Compound, Symmetry, System, Theory, Remark, Charge-state transition level (0/-) referenced to the VBM [eV]
SiC, #216, iron-on-carbon substitution (Fe_C), ML-r2SCAN, further charges may be stable, 1.95
MgGa2SiN4, I-42m, C on N's site, ML-HSE06, further charges may be stable, 1.96
NiCo(CO3)F2, P63/m, O on F's site, ML-r²SCAN with HSE06 band edges, further charges may be stable, 2.18
KY2BS4, #36, potassium vacancy defect (v_K), ML-r²SCAN with HSE06 band edges, further charges may be stable, 0.26
C7H5Cl5OTi, #2, oxygen on the titanium site (O_Ti), ML-HSE06, further charges may be stable, 2.15
CdC4N2H4Br2, #12, nitrogen vacancy defect (v_N), ML-DD-RSH-CAM, further charges may be stable, 3.04
AgGaS2, #122, cobalt-on-gallium substitution (Co_Ga), ML-HSE06, further charges may be stable, 0.38
MgHg3Te4, P-43m, Co on Mg's site, ML-HSE06, further charges may be stable, 0.99
Ba3TlH3NF7, #15, fluorine vacancy defect (v_F), ML-r²SCAN with HSE06 band edges, further charges may be stable, 4.66
AlN, #186, silicon-on-aluminum substitution (Si_Al), ML-HSE06, further charges may be stable, 5.41
AgGeBO4, I-4, B vacancy, ML-r²SCAN with HSE06 band edges, further charges may be stable, 1.48
olivine-type Ca2GeS4, -, lithium-on-calcium substitution (Li_Ca), ML-r²SCAN with HSE06 band edges, further charges may be stable, 1.00
BaMo4O8(PO4)2, #121, interstitial hydrogen atom (H_i), ML-r²SCAN with HSE06 band edges, further charges may be stable, 2.80
Ag2CdGeSSe3, #8, silicon-on-sulfur substitution (Si_S), ML-r²SCAN+rVV10 with HSE06 band edges, further charges may be stable, 0.84
LaOF, R-3m, Mg on La's site, ML-HSE06, further charges may be stable, 0.94
MgAs2S6, #15, lithium-on-magnesium substitution (Li_Mg), ML-DD-RSH-CAM, further charges may be stable, 0.63
Ge19H20O, #36, oxygen vacancy defect (v_O), ML-HSE06, further charges may be stable, 1.97
Ge, #194, substitutional phosphorus (P_Ge), ML-HSE06, further charges may be stable, 0.64
KSc(CO3)2, #122, scandium vacancy defect (v_Sc), ML-HSE06, further charges may be stable, 1.32
ordered Ga0.125Al0.875N, #8, nitrogen on the aluminum site (N_Al), ML-r²SCAN with HSE06 band edges, further charges may be stable, 2.73
LiNd2HO3, #71, oxygen self-interstitial (O_i), ML-r²SCAN with HSE06 band edges, further charges may be stable; 4f levels left out, 1.40
Mg3V2O8, #166, iridium-on-oxygen substitution (Ir_O), ML-r²SCAN with HSE06 band edges, further charges may be stable, 3.74
ZnGeO3, R-3, Li on Zn's site, ML-HSE06, further charges may be stable, 0.58
Ca2TiSnSi2O10, P-1, Al on Sn's site, ML-r²SCAN with HSE06 band edges, further charges may be stable, 1.49